Surrogate-model predictions

A single Cr interstitial in the first coordination shell of the Na_i defect in Si-I was studied in ML-HSE06 (remark: shallow levels aren't counted), where its +2/+1 charge-state transition energy above the VBM equals 0.66 eV. Within surrogate HSE06, Lu in place of one Sc atom next to an extra, interstitial Li atom in cubic Sc2O3 (Ia-3) (remark: shallow levels aren't counted) is found to have a ε(+2/+1) − E_V of 0.07 eV. Within estimated HSE06, the nearest-neighbour pair of a single Re atom replacing Ti and Hf substituting for Sr in tetragonal SrTiO3 (remark: shallow levels aren't counted) is found to have a +4/+3 level relative to the VBM of 2.48 eV. Within surrogate HSE06, O on the As sublattice next to Ta substituting for Ga in zinc-blende GaAs (F-43m) (remark: shallow levels aren't counted) is found to have a E(0/-1) − E_VBM of 1.14 eV. A nearest-neighbor pair of Te substituting for C and Mg on the Si site in 4H-SiC (P63mc) was studied in ML-predicted HSE06 (remark: shallow levels aren't counted), where its transition level for +2/+1 relative to the VBM equals 0.32 eV. The N_O-Si_O complex in wurtzite BeO (P63mc) was studied in ML-HSE06 (remark: shallow levels aren't counted), where its location of ε(-1/-3) above the valence band edge equals 5.86 eV. Within ML-predicted HSE06, a nearest-neighbor pair of interstitial copper and hafnium substituting for yttrium in cubic Y2O3 (remark: shallow levels aren't counted) is found to have a 0/-1 level, VBM-referenced of 5.39 eV. Within ML-estimated HSE06, the nearest-neighbour configuration of the Be-on-In substitution and a vacancy on the In sublattice in bixbyite In2O3 (remark: shallow levels aren't counted) is found to have a +2/+1 level, VBM-referenced of 0.58 eV. The Zr_Si substitutional defect adjacent to the Si_Hf substitutional defect in hafnon (HfSiO4) was studied in estimated HSE06 (remark: shallow levels aren't counted), where its 0/-1 charge-state transition energy above the VBM equals 5.03 eV. Within ML-HSE06, substitutional P on the N sublattice paired with a Na interstitial in β-Si3N4 (remark: shallow levels aren't counted) is found to have a transition level above valence band (+2/+1) of 0.26 eV. A nearest-neighbor pair of Sn replacing an Al atom and Re at an Al site in rhombohedral LaAlO3 was studied in ML-estimated HSE06 (remark: shallow levels aren't counted), where its +4/+3 charge-state transition energy above the VBM equals 2.1 eV. Lithium replacing a zinc atom beside a Be_Zn substitution in wurtzite ZnO was studied in ML-predicted HSE06 (remark: shallow levels aren't counted), where its ε(0/-1) − E_V equals 0.62 eV. Within surrogate HSE06, a vacancy of Ge next to interstitial Mn in diamond-cubic Ge (Fd-3m) (remark: shallow levels aren't counted) is found to have a transition level above valence band (-1/-2) of 0.66 eV. A Li_Al substitution beside Fe replacing an Al atom in alpha-Al2O3 was studied in ML-predicted HSE06 (remark: shallow levels aren't counted), where its transition level above valence band (0/-1) equals 1.5 eV. The Ge_Zn-V_S complex in zinc-blende ZnS (F-43m) was studied in ML-predicted HSE06 (remark: shallow levels aren't counted), where its transition level above valence band (+2/0) equals 1.65 eV. The Si_Sn-V_O pair in rutile SnO2 (P42/mnm) was studied in estimated HSE06 (remark: shallow levels aren't counted), where its transition level for +2/+1 relative to the VBM equals 2.79 eV. Within estimated HSE06, a single S atom replacing O as a nearest neighbour of S occupying one O site in rock-salt MgO (remark: shallow levels aren't counted) is found to have a thermodynamic charge transition level (+2/0) from the valence band of 1.23 eV. Ag on Ga's site next to W on Ga's site in wurtzite GaN (P63mc) was studied in estimated HSE06 (remark: shallow levels aren't counted), where its position of the +1/0 level above the VBM equals 1.87 eV. The H_i-N_i pair in 2H-WSe2 was studied in ML-estimated HSE06 (remark: shallow levels aren't counted), where its ε(+2/0) − E_V equals 0.01 eV. Within ML-HSE06, the Sn-on-Ga substitution and Li on the In sublattice side by side in crystalline InGaZnO4, with Ga and Zn ordered in rows (remark: shallow levels aren't counted) is found to have a ε(0/-1) − E_V of 0.78 eV. The Mo_Ga-N_i complex in monoclinic Ga2O3 was studied in ML-predicted HSE06 (remark: shallow levels aren't counted), where its transition level for +3/+2 relative to the VBM equals 0.98 eV. Within ML-HSE06, Ge on the Mo sublattice immediately neighbouring the Mo_S substitutional defect in molybdenite (MoS2) (P63/mmc) (remark: shallow levels aren't counted) is found to have a transition level above valence band (0/-1) of 0.85 eV. Within estimated HSE06, the Cd_Si-Na_i complex in α-quartz SiO2 (remark: shallow levels aren't counted) is found to have a ε(0/-1) above the valence band maximum of 1.88 eV. Substitutional Zr on the Hf site adjacent to the Mn-on-Hf substitution in polar orthorhombic HfO2 was studied in estimated HSE06 (remark: shallow levels aren't counted), where its thermodynamic charge transition level (+1/0) from the valence band equals 1.23 eV. B on Ti's site next to Y on Ti's site in anatase TiO2 was studied in ML-HSE06 (remark: shallow levels aren't counted), where its thermodynamic 0/-1 level above the valence band equals 1.29 eV. Within ML-HSE06, a complex of Cl substituting for F and substitutional Zn on the Ca site at nearest-neighbour separation in CaF2 (Fm-3m) (remark: shallow levels aren't counted) is found to have a (+2/+1) level measured from the valence band maximum of 1.21 eV. Within ML-predicted HSE06, Br on As's site next to P on As's site in cubic BAs (F-43m) (remark: shallow levels aren't counted) is found to have a +1/0 charge-state transition energy above the VBM of 1.25 eV. Within surrogate HSE06, the nearest-neighbour configuration of the Mg-on-Al substitution and interstitial Fe in zinc-blende AlAs (remark: shallow levels aren't counted) is found to have a (+1/0) level measured from the valence band maximum of 0.56 eV. Hf on Zr's site next to W on Zr's site in monoclinic ZrO2 (P21/c) was studied in ML-HSE06 (remark: shallow levels aren't counted), where its transition level above valence band (+1/0) equals 3.51 eV. Within ML-HSE06, a complex of the Ag-on-Ge substitution and one Sn atom in place of a host Ge atom at nearest-neighbour separation in SiGe, ordered as zinc blende (the real alloy is random) (remark: shallow levels aren't counted) is found to have a ε(0/-1) above the valence band maximum of 0.45 eV. Within ML-estimated HSE06, Re substituting for Hf paired with an extra, interstitial Na atom in Hf0.5Zr0.5O2 in hafnia's polar orthorhombic form, with Hf and Zr in alternate (001) planes (remark: shallow levels aren't counted) is found to have a ε(0/-1) above the valence band maximum of 4.58 eV. Within surrogate HSE06, a complex of Ag in place of one B atom and Si replacing a B atom in c-BN (remark: shallow levels aren't counted) is found to have a transition level for 0/-1 relative to the VBM of 2 eV.